Output of a DFT surrogate for real and hypothetical materials (not simulated directly)

We ran ML-DFT (r2SCAN) on CaZn₄S₅ (P3m1, no. 156) and found that its isotropic average of the lattice thermal conductivity tensor at room temperature without isotopic disorder (phonon Boltzmann equation, r2SCAN meta-GGA) is 7.6 W/m-K.

When a phosphorus atom occupying a chromium lattice site in FeCrO₃ (C2/m, no. 12) (in the growth that favours it most) is calculated with ML-r²SCAN with HSE06 band edges (remark: further charges may be stable), the midgap formation energy is 1.21 eV.

When diffusion of interstitial gadolinium in Gd₃Sc₅O₁₂ (Ia-3d, no. 230) (ion charge: 3, path: the easiest) is calculated with ML-r²SCAN on a learned potential's paths, the migration barrier is 1.84 eV.

We ran ML-DFT (r2SCAN) on CaRhSn (Pmmn, no. 59) and found that its shear elastic modulus is 31.2 GPa.

We ran ML-r²SCAN+rVV10 on Cu₂ZrS₄ in bilayer form (remark: this method failed a lab check) and found that its work of separation W_sep is 0.365 J m⁻².

We ran ML-DFT (r2SCAN) on the (310) face of Sr₄Ag₂Te₅ (C2/m, no. 12) and found that its ionisation energy is 4.53 eV.

We ran ML-r²SCAN+rVV10 on Zn₄Te₃S (P-43m, no. 215) and found that its compression modulus is 57 GPa.

When diffusion of interstitial beryllium in CrPtBe (Pnma, no. 62) (path: the easiest) is calculated with ML-r²SCAN on a learned potential's paths, the migration barrier is 0.67 eV.

We ran ML-r²SCAN+rVV10 with HSE06 band edges on the ThIr₅(0001)/CaZn₂As₂(0001) interface (remark: this method failed a lab check) and found that its n-SBH is 0.72 eV.

When RuU₂O₆ (Immm, no. 71) is calculated with ML-hybrid DFT (HSE06), the enthalpy of formation is -2.84 eV per atom.

When amorphous SiO₂/HfO₂ with a mixed-oxide dipole layer (75% Sr, 25% Ho) is calculated with ML-DFT (r2SCAN) (remark: a learned potential made the glass; this method failed a lab check; the HfO2 is largely crystalline), the Vt shift is -0.992 V.

When C₅H₈ZnO₅ (P2₁/c, no. 14) is calculated with ML-r²SCAN+rVV10, the CBM effective mass is 4.5 m_0.

When a crystalline HfVN₂/amorphous HfO₂ stack is calculated with ML-DFT (r2SCAN) (remark: a learned potential made the glass), the rigid work of separation is 2.41 J m⁻².

We ran ML-DFT (r2SCAN) on a neutral S vacancy in Mg2CuFeO3S (P4/nmm) (S-rich) and found that its defect formation energy is 2.72 eV.

When amorphous SiO2/HfO2 with an oxide layer of 75% Mg and 25% Pr is calculated with ML-DFT (r2SCAN) (remark: a learned potential made the glass; this method failed a lab check; the HfO2 is largely crystalline), the Vt shift is -0.435 V.

When Zn(0001)/Al-terminated Nb₂AlC(0001) (211 MAX type) is calculated with ML-r²SCAN+rVV10 (remark: this method failed a lab check), the W_sep is 2.03 J m⁻².

We ran ML-r²SCAN with HSE06 band edges on an antimony atom occupying a manganese lattice site in Mn(SCN)₂·4H₂O (P2₁/c, no. 14) (remark: further charges may be stable) and found that its (0/−1) level relative to the valence band maximum is 3.23 eV.

We ran ML-RPBE on the (10-1) surface of Ba12Pt5As (C2/m) and found that its N adsorption energy (RPBE) is -0.12 eV.

When the NaTaO₃–KTaO₃ heterointerface, strained to Sr₀.₅Pb₀.₅TiO₃ (001) is calculated with an ML model of a dielectric-dependent hybrid with spin–orbit coupling (remark: this method failed a lab check), the conduction band lineup (KTaO₃ measured from NaTaO₃) is -0.47 eV.

When the ZrMo₂(110)/InAs(111)A interface is calculated with ML-r²SCAN+rVV10 with HSE06 band edges (remark: this method failed a lab check), the n-SBH is -0.15 eV.

We ran ML-r²SCAN+rVV10 with HSE06 band edges on CuZn(110) on Zr-ended CaZrO3(010) (orthorhombic perovskite structure) and found that its n-SBH is 2.27 eV.

We ran ML-r²SCAN+rVV10 on HfIn (P4/mmm, no. 123) and found that its plasma energy ħω_p is 5.31 eV.

We ran ML-r²SCAN+rVV10 on CuGaSe₂(101) on top of trigonal SiO₂(10-11), fit 3 (remark: this method failed a lab check) and found that its W_sep is 1.50 J m⁻².

We ran ML-DFT (r2SCAN) on a neutral Rh vacancy in NiRh4 (I4/m) (Rh-rich) and found that its defect formation energy is 1.86 eV.

When amorphous Si83B17 oxynitride with 22% N is calculated with ML-r²SCAN+rVV10 (remark: a learned potential made the glass), the energy of formation ΔEf is -2.40 eV per atom.

We ran ML-r²SCAN+rVV10 on the (001) face of CsAcSiS₄ (P2₁2₁2₁, no. 19) and found that its ionisation energy is 4.19 eV.

When a crystalline HfPd/amorphous ZrO₂ stack, with 4.5 O/nm² at the interface is calculated with ML-DFT (r2SCAN) (remark: a learned potential made the glass), the rigid work of separation is 4.43 J m⁻².

We ran ML-DFT (r2SCAN) on the (112) surface of ScMg8 (I4/mmm) and found that its E_vac − EF is 3.68 eV.

When a tin atom occupying a gallium lattice site in Ag₂AlGaS₄ (I-4, no. 82) is calculated with ML-r²SCAN with HSE06 band edges (remark: further charges may be stable), the (+1/0) level relative to the valence band maximum is 1.94 eV.

We ran ML-DFT (r2SCAN) on ZnPt3(SO4)6 (R3) (remark: without LO-TO splitting) and found that its maximum zone-center phonon frequency (no LO-TO splitting) is 1299 cm^-1.

When MgPd₂ (I4₁/amd, no. 141) is calculated with ML-DFT (r2SCAN), the compression modulus is 128 GPa.

We ran ML-r²SCAN+rVV10 on K₂PuBr₆Cl₈ (C2/c, no. 15) and found that its effective hole mass is 5.9 m_0.